amorphous Hf77Lu16Zr7 oxide by ML-r2SCAN+rVV10 (remark: a learned potential made the glass) -> modulus of elasticity in tension 145 GPa
Si0.63Ti0.27Ca0.1O1.9 glass by ML-r2SCAN+rVV10 (remark: a learned potential made the glass) -> modulus of elasticity in tension 68 GPa
As47Ge34Te19 glass by ML-r2SCAN+rVV10 (remark: a learned potential made the glass) -> modulus of elasticity in tension 36 GPa
amorphous Ge39Zn34In16Pd11 oxide by ML-r2SCAN+rVV10 (remark: a learned potential made the glass) -> modulus of elasticity in tension 83 GPa
amorphous Fe47Si35B11Ti7 by ML-r2SCAN (remark: a learned potential made the glass; the modulus is about 15% above a fully relaxed glass's) -> modulus of elasticity in tension 178 GPa
amorphous Si89Ni11 at 2.431 g/cm³ by ML-r2SCAN+rVV10 (remark: a learned potential made the glass) -> modulus of elasticity in tension 121 GPa
Hf0.39Zr0.33Al0.23La0.05O1.86 glass by ML-r2SCAN+rVV10 (remark: a learned potential made the glass) -> modulus of elasticity in tension 140 GPa
Ca87Ta13 glass by ML-r2SCAN (remark: a learned potential made the glass; the modulus is about 15% above a fully relaxed glass's) -> modulus of elasticity in tension 19 GPa
Al0.71Si0.29OxNy glass (N/(N+O) = 0.39) by ML-r2SCAN+rVV10 (remark: a learned potential made the glass) -> modulus of elasticity in tension 181 GPa
amorphous La64Zr24B12 oxynitride with 50% N by ML-r2SCAN+rVV10 (remark: a learned potential made the glass) -> modulus of elasticity in tension 80 GPa
amorphous Nb76Al24 oxide by ML-r2SCAN+rVV10 (remark: a learned potential made the glass) -> modulus of elasticity in tension 74 GPa
amorphous B55Si45 oxynitride with 11% N by ML-r2SCAN+rVV10 (remark: a learned potential made the glass) -> modulus of elasticity in tension 48 GPa